A fitted model's guesses for known or invented materials

amorphous Fe56Si24N20; ML-r²SCAN (remark: a learned potential made the glass); energy of formation 0.0 eV atom⁻¹
monoclinic Sc-Pt-Al compound ScPt2Al2 [P21/m]; ML-r²SCAN; intraband plasma frequency 3.8 eV
tetragonal ZnIn5Fe5SeO [P4/mmm]; ML-r²SCAN; modulus of elasticity in shear 34 GPa
triclinic Sn14H40N6O16 [P-1]; ML-r2SCAN+rVV10; E_f -0.7 eV atom⁻¹
orthorhombic Mg9Sc4Zn3Co2Ni6 [Pmmm], neutral vacancy on the Mg sublattice (V_Mg), μ_Mg at the Mg-rich limit; ML-r²SCAN; E_f 1.1 eV
PbSn0.75Zr0.25O3/Ba0.5Sr0.5Sn0.75Ge0.25O3 heterojunction grown on PrScO3(001); an ML model of a dielectric-dependent hybrid+SOC (remark: this method failed a lab check); CBM of Ba0.5Sr0.5Sn0.75Ge0.25O3 relative to PbZr0.25Sn0.75O3 -1.3 eV
rhombohedral lithium chromium oxide LiCrO3 [R3c], (11-20) surface; ML-r²SCAN; electron work function 6.1 eV
monoclinic MgWO4 (magnesium wolframate) [P2/c]; ML-HSE06, on the structure from r2SCAN; ion-clamped dielectric constant 3.9
rhombohedral Hf-Mo-Al compound Hf2MoAl3 [R-3m]; ML-r²SCAN; intraband plasma frequency 3.8 eV
Ca2NiScPO3 [P4/nmm], neutral O vacancy, O-rich; ML-r²SCAN; E_f 6.0 eV
CuHgSe2 [P-421m]; ML-r2SCAN+rVV10; bulk modulus B0 57 GPa
Ir3Nb on amorphous HfSiO4; ML-r²SCAN (remark: a learned potential made the glass); unrelaxed work of separation 1.4 J/m²
Ag (001)/orthorhombic perovskite-structured NaTaO3 (120) interface; ML-r2SCAN+rVV10 (remark: this method failed a lab check); W_sep 0.5 J/m²
Ag (metallic silver), strontium dissolved at low concentration; ML-r²SCAN; heat of solution ΔH_sol from the pure element 0.2 eV
Mg2Y on 4H-SiC(000-1); ML-r²SCAN; interface energy E_int 1.0 J/m²
triclinic C13H20ClN3O2 [P-1]; ML-HSE06; estimated energy gap 4.1 eV
Y6RuRh2O12F3 [I4/m]; ML-r²SCAN; bulk modulus B0 168 GPa
cubic palladium ruthenium phosphide PdRuP [F-43m], (331) surface; ML-RPBE; RPBE adsorption energy of O 0.7 eV
orthorhombic PtGeSe (010)/cubic BaSnO3 (100) interface; ML-r2SCAN+rVV10 with HSE06 band edges; VBM of PtGeSe relative to BaSnO3 0.7 eV
orthorhombic Ti3GeO8 [Amm2], Ge vacancy migration, ion charge: 2, path: the easiest; ML-HSE06 on a learned potential's paths; activation barrier for hopping 2.0 eV
amorphous Ge51C30H11N8 at 2.603 g/cm³; ML-r2SCAN+rVV10 (remark: a learned potential made the glass); elastic modulus 176 GPa
triclinic N7H3OClF2 [P-1]; ML-r2SCAN+rVV10; bulk modulus B0 18 GPa
hexagonal Ru7B3 (10-10) contact on hexagonal BaNiO3 (10-10); ML-r2SCAN+rVV10 with HSE06 band edges (remark: this method failed a lab check); electron injection barrier 0.5 eV
Nb3AsTe3 [P63/m]; ML-r²SCAN; intraband plasma frequency 1.6 eV
Ca3Pr22C8Br40 [P-1]; ML-HSE06 (remark: 4f levels left out); estimated energy gap 1.7 eV
non-crystalline Fe74Co13Nb13; ML-r²SCAN (remark: a learned potential made the glass); density (d) 8.0 g cm⁻³
(MgO)0.751(Ta2O5)0.156(SiO2)0.092 glass; an ML model of a learned potential; mass per unit volume 4.9 g cm⁻³
interface between YCu5 and In2AsP (110); ML-r²SCAN; interface energy E_int 0.1 J/m²
monolayer Bi2Te3 on NiTe2; ML-r2SCAN+rVV10; unrelaxed work of separation W_sep 0.3 J/m²
Nb2PtS6 homobilayer; ML-r2SCAN+rVV10 (remark: this method failed a lab check); work of separation W_sep 0.35 J/m²
YB12 on Si(111); ML-r²SCAN; interface energy E_int 1.4 J/m²
C5H6Br2S5 [P-1]; ML-r2SCAN+rVV10; electron effective mass 3 mₑ